Estimates for ideal, clean interfaces

With ML-estimated r2SCAN+rVV10, we obtain for R-3c AlF3 (01-12)/P4_2/ncm AuI (001) a W_sep of 0.2 J/m^2.
With ML-estimated r2SCAN+rVV10, we obtain for P42/nmc ZrO2(001) on P4/nmm PrOBr(001) a W_sep of 0.33 J/m^2.
Calculations on P6_3/mmc Nb2AlC (0001)/P6_3/mmc PdTe (0001) with ML-estimated r2SCAN+rVV10 yield a W_sep of 3.5 J/m^2.
Calculations on I4/mmm Gd2BiO2(001) on Fd-3m LaRh2(100) with ML-estimated r2SCAN+rVV10 yield a W_sep of 2.83 J/m^2.
Calculations on I4/mmm TiAl3 (101)/Fm-3m Na2Se (110) with ML-estimated r2SCAN+rVV10 (remark: this method failed a lab check: work of separation) yield a W_sep of 0.92 J/m^2.
With ML-estimated r2SCAN+rVV10, we obtain for Pnma ZrGe (001)/I4_1md NbAs (001) a W_sep of 3.55 J/m^2.
Calculations on Im-3m K (100)/P4/mmm BaNb7O9 (001) with ML-estimated r2SCAN+rVV10 yield a W_sep of 0.97 J/m^2.
With ML-estimated r2SCAN+rVV10, we obtain for Fm-3m DyH2 (110)/P6/mmm BaAg5 (11-21) a W_sep of 1.46 J/m^2.